Rough figures, taken from calculations and perturbed at random

With approximate r2SCAN, we obtain for interstitially diffusing Sn in charge state +4 in SiC (3C) an energy barrier for diffusion (excluding formation) (in all three dimensions) of 5.23 eV.

Calculations on a Ga atom occupying a Si site next to a Mn_i interstitial in silicon with approximate HSE06 yield a E(+1/0) − E_VBM of 0.95 eV.

With approximate HSE06, we obtain for the nearest-neighbour pair of N on the O sublattice and Si on the Zr sublattice in baddeleyite (ZrO2) a +3/+2 ionization level above the VBM of 2.29 eV.

With approximate HSE06, we obtain for the H_i-H_i pair in A-La2O3 a pair binding energy at total charge -2 of -0.28 eV.

Calculations on a complex of an extra F atom between lattice sites and substitutional Al on the Ga site at nearest-neighbour separation in crystalline InGaZnO4, with Ga and Zn ordered in rows with approximate HSE06 (remark: Al_Ga–F_i can rearrange into a lower defect; F_i can rearrange into a lower defect) yield a binding energy (Fermi level at the conduction band's bottom) of -0.02 eV.

With approximate HSE06, we obtain for substitutional P on the Si sublattice beside N on the O site in zircon-type HfSiO4 a +1/0 level below the conduction band minimum of 5.62 eV.

Calculations on Na on the Zn site next to Na on the Zn site in wurtzite ZnO with approximate HSE06 yield a thermodynamic -1/-2 level above the valence band of 1.04 eV.

Calculations on an extra Cu atom between lattice sites immediately neighbouring the Zr-on-Hf substitution in monoclinic HfO2 [P21/c] with approximate HSE06 yield a transition level below conduction band (+2/+1) of 3.67 eV.

Calculations on the V_Ge-H_i pair in rutile GeO2 with approximate HSE06 (remark: the host may rearrange around v_Ge–H_i(0); v_Ge–H_i can rearrange into a lower defect; the host may rearrange around v_Ge(-1); v_Ge can rearrange into a lower defect) yield an association energy for v_Ge(-1) + H_i(+1) → v_Ge–H_i(0) of 2.2 eV.

With approximate HSE06, we obtain for Ti migration by the vacancy mechanism in BAs [F-43m] (zinc-blende, on B's site, paired with a vacancy of B, charge -2) (remark: In r2SCAN, at the lowest form, the triplet lies only +0.22 eV from the closed shell before it relaxes, and it has a path only in the smaller cell) a migration barrier (in all three dimensions) of 3.99 eV.

With approximate r2SCAN, we obtain for interstitial H atoms in Cu (fcc) a hopping barrier for long-range diffusion (in all three dimensions) of 0.38 eV.

With approximate HSE06, we obtain for a vacancy on the calcium site next to a V_F vacancy in CaF2 [Fm-3m] (remark: the host may rearrange around v_Ca–v_F(+1)) a thermodynamic charge transition level (+1/0) from the valence band of 2.06 eV.

Calculations on nitrogen on the boron site next to an oxygen atom occupying a nitrogen site in bulk hexagonal BN with approximate HSE06 yield a reaction energy gain for N_B(0) + O_N(+1) → N_B–O_N(+1) of 0.7 eV.

Calculations on a complex of Ga on the Hf site and a H atom at an interstitial site in HfZrO4 [Pc] (an ordered alloy) with approximate HSE06 yield a binding energy (positive if they attract) (Ga_Hf(-1) + H_i(-1) → Ga_Hf–H_i(-2)) of 0.09 eV.

Calculations on a single Ta atom replacing Mo next to N at a site normally held by S in 2H-MoS2 [P63/mmc] with approximate HSE06 yield a -1/-2 thermodynamic level (from VBM) of 1.15 eV.

With approximate HSE06, we obtain for the 1NN complex of an interstitial H atom with a vacancy left by a missing Al atom in rhombohedral perovskite LaAlO3 (remark: the host may rearrange around v_Al–H_i(0)) a charge-neutral pair binding energy of 6.4 eV.

Calculations on F on the O sublattice as a nearest neighbour of the Ge-on-Al substitution in α-Al2O3 with approximate HSE06 (remark: some electrons of F_O–Ge_Al(-3) may be the host's own) yield a binding energy (positive if they attract) (F_O(-1) + Ge_Al(-2) → F_O–Ge_Al(-3)) of 2.1 eV.

Calculations on substitutional Si on the Ga site as a nearest neighbour of N on the P sublattice in zinc-blende GaP with approximate HSE06 yield a binding energy (positive if they attract) (Fermi level at mid-gap) of -0.16 eV.

Calculations on a complex of B replacing a Si atom and Sn replacing a Si atom in alpha-quartz SiO2 [P3221] with approximate HSE06 yield a pair binding energy (B_Si(-1) + Sn_Si(0) → B_Si–Sn_Si(-1)) of -0.02 eV.

Calculations on Ga occupying one As site as a nearest neighbour of an interstitial H atom in zinc-blende GaAs with approximate HSE06 yield a transition level above valence band (0/-1) of 0.33 eV.

Calculations on the nearest-neighbour configuration of one Zn atom in place of a host Ga atom and Zn substituting for Ga in GaSb-I with approximate HSE06 yield a neutral binding energy of 0.27 eV.

With approximate r2SCAN, we obtain for Ru interstitial in the +2 charge state in Sc2O3 (bixbyite) (remark: At the highest saddle the closed shell isn't the lowest electronic state; If the spin changes on the way, to 2 unpaired electrons, the barrier in r2SCAN could be as low as 3.01 eV; If the spin changes on the way, to 2 unpaired electrons, the barrier in HSE06 could be as low as 3.08 eV) a migration barrier (in all three dimensions) of 3.84 eV.

With approximate HSE06, we obtain for one Y atom in place of a host Ti atom paired with Al occupying one Ti site at nearest-neighbour distance in anatase TiO2 a binding energy (positive if they attract) (Fermi level at the conduction band's bottom) of -0.02 eV.

With approximate r2SCAN, we obtain for the +1 state of mobile interstitial Al in WS2 [P63/mmc] (bulk 2H) (remark: r2SCAN's barrier changed by -0.12 eV from the smaller supercell to the larger, so it may not be converged in the cell's size) a migration barrier (within the (0 0 1) plane) of 1.98 eV.